Formula & Symmetry & Theory & WF [eV] \\
\hline
Na$_3$Ta$_8$N$_{12}$(001) surface & No. 12 & ML-r2SCAN & 2.4 \\